Calculated results with some random noise added

| compound | space group | system | theory | remark | result |
|---|---|---|---|---|---|
| β-Ga2O3 | - | Fe occupying one Ga site in the first coordination shell of S on the O sublattice | approximate HSE06 | - | binding energy (positive if they attract) (Fe_Ga(-1) + S_O(0) → Fe_Ga–S_O(-1)) 0.33 eV |
| wurtzite GaN | - | Fe in place of one Ga atom next to an extra, interstitial Ga atom | approximate HSE06 | Fe_Ga–Ga_i(+1) has rearranged away from the named sites | neutral complex dissociation energy 3.17 eV |
| 4H-SiC | - | Al substituting for Si with As on the Si sublattice as its nearest neighbour | approximate HSE06 | - | neutral binding energy 3.42 eV |
| m-HfO2 | - | C on O's site next to Lu on Hf's site | approximate HSE06 | - | binding energy of the complex formed via C_O(+3) + Lu_Hf(-1) → C_O–Lu_Hf(+2) 0.62 eV |
| α-quartz SiO2 | - | 1NN complex of the O vacancy with C at a site normally held by Si | approximate HSE06 | - | pair binding energy (C_Si(0) + v_O(-1) → C_Si–v_O(-1)) 1.58 eV |
| wurtzite AlN | - | Ge_Al-V_Al complex | approximate HSE06 | v_Al can rearrange into a lower defect | binding energy of the +2 complex -0.45 eV |
| rutile SnO2 | - | Zn at a site normally held by Sn directly beside the Zn_Sn substitutional defect | approximate HSE06 | the host may rearrange around Zn_Sn–Zn_Sn(-2) | energy gain upon Zn_Sn(-1) + Zn_Sn(-1) → Zn_Sn–Zn_Sn(-2) 0.77 eV |
| diamond cubic Si | Fd-3m | B on Si's site next to interstitial O | approximate HSE06 | - | complex binding energy with E_F at the valence band's top 0.1 eV |
| B4 ZnO | - | F at a site normally held by O in the first coordination shell of the Zn vacancy | approximate HSE06 | - | binding energy with the Fermi level at the conduction band's bottom 1.53 eV |
| bixbyite In2O3 | - | Zr substituting for In paired with Zn at a site normally held by In at nearest-neighbour distance | approximate HSE06 | - | binding energy associated with Zn_In(0) + Zr_In(+1) → Zn_In–Zr_In(+1) 0.17 eV |
| InGaZnO4 | P2/m | substitutional nitrogen on the oxygen sublattice paired with a gallium vacancy, an ordered alloy | approximate HSE06 | the host may rearrange around N_O–v_Ga(+1); the host may rearrange around v_Ga(0); v_Ga can rearrange into a lower defect | binding energy (attraction positive) for N_O(+1) + v_Ga(0) → N_O–v_Ga(+1) 5.52 eV |
| α-Al2O3 | R-3c | nearest-neighbour configuration of substitutional C on the O site and substitutional Ge on the Al site | approximate HSE06 | C_O–Ge_Al(+3) has rearranged away from the named sites | association energy for C_O(+2) + Ge_Al(+1) → C_O–Ge_Al(+3) 0.47 eV |